ThTa2SiNi3Pt [R3m] by ML-r2SCAN → shear modulus G 69 GPa
Ba5Si3 [I4/mcm] by ML-r2SCAN → shear modulus G 15.3 GPa
Bi3Ta2Zr2 [R-3m] by ML-r2SCAN → shear modulus G 16.8 GPa
MoZn4Ca7O13 [R-3c] by ML-r2SCAN+U → shear modulus G 57 GPa
Hf3Th6BiSb2O3 [Cc] by ML-r2SCAN+rVV10 → shear modulus G 52 GPa
Sn7VZrO18 [P-1] by ML-r2SCAN+rVV10 → shear modulus G 101 GPa
Ca4As3 [I-43d] by ML-r2SCAN+rVV10 → shear modulus G 25.8 GPa
SnBe2Ag2S5 [P1] by ML-r2SCAN+rVV10 → shear modulus G 26.5 GPa